Crystal, Symmetry, System, Theory, Close anti-site pair energy [eV]
BiZrMg6, Amm2, "Bi_Zr + Zr_Bi antisite pair, charge: 0", ML-DFT-r2SCAN, 0.72
AuPS4, P-1, "P and S on each other's sites, charge: 0", ML-r2SCAN+rVV10, 3.59
SrFe3O13P3, P21/m, "Sr_Fe + Fe_Sr antisite pair, charge: 0", ML-r2SCAN+U, 3.28
Ag2Al5, C2/m, "Ag and Al on each other's sites, charge: 0", ML-DFT-r2SCAN, 0.10
Ca8GeSb, P4mm, "Sb_Ca + Ca_Sb antisite pair, charge: 0", ML-DFT-r2SCAN, 2.35
BeZnMgS3, Pmn21, "Be_Zn + Zn_Be antisite pair, charge: 0", ML-r2SCAN+rVV10, -0.04
Pt2MnMgLa2, P-62m, "Mn_Pt + Pt_Mn antisite pair, charge: 0", ML-DFT-r2SCAN, 0.98
Al2Zr, Immm, "Al_Zr + Zr_Al antisite pair, charge: 0", ML-DFT-r2SCAN, 2.76
V2B, Fddd, "V–B antisite pair, charge: 0", ML-DFT-r2SCAN, 4.07
Ta3NbCo5Os, Imma, "Nb and Ta on each other's sites, charge: 0", ML-DFT-r2SCAN, -0.22
RuLu2O5, P21/c, "Ru_Lu + Lu_Ru antisite pair, charge: 0", ML-DFT-r2SCAN, 2.39
In6Zn7, Pmma, "In_Zn + Zn_In antisite pair, charge: 0", ML-DFT-r2SCAN, 0.19